# Machine-learning estimates for materials that may not exist (not first-principles results)

Tl2(Zr2H2O4)(Zr2O4) (space group P21/c) by ML-r²SCAN+rVV10 (remark: without LO-TO splitting) => highest phonon wavenumber at q = 0 (without LO–TO splitting) 2030 cm-1
MoW/a-Al2O3 by ML-r2SCAN meta-GGA (remark: a learned potential made the glass) => unrelaxed Wad 2.34 J/m^2
IrZn2F8 (space group P41212) by ML-r²SCAN+rVV10 (remark: without LO-TO splitting) => highest phonon wavenumber at q = 0 (without LO–TO splitting) 653 cm-1
beta-hafnium, dilute limit of Ta doping by ML-r2SCAN meta-GGA => heat of solution with respect to the pure elemental solute 0.56 eV
Mg2Rh3Ir (space group Cmmm) by ML-r2SCAN meta-GGA => plasma frequency ωp 4.80 eV
Mn2Fe7W3O22 (space group Cmmm) by ML-r²SCAN+U => CBM effective mass 5.8 mₑ
TiV2SeO6 (space group R3) by ML-r²SCAN+U and HSE06 => static dielectric constant 31.4
(NH4)2NbOF5 (space group Cm) by ML-HSE06 hybrid DFT => estimated electronic band gap 6.04 eV
ML PtS2 on a CoSi2(111) electrode by ML-r²SCAN+rVV10 with HSE06 band edges (remark: this method failed a lab check) => barrier height ΦBn 1.02 eV
calcium molybdate (space group I41/a), neutral vacant oxygen site, O-rich regime by ML-r2SCAN meta-GGA => energy of formation 5.22 eV
Hf3CoNiGe7 (space group P-1), (1-10) surface plane by ML-r2SCAN meta-GGA => work function 4.41 eV
amorphous Si86Ca14 oxynitride with 12% N by ML-r²SCAN+rVV10 (remark: a learned potential made the glass) => formation energy per atom (E_form) -2.76 eV/atom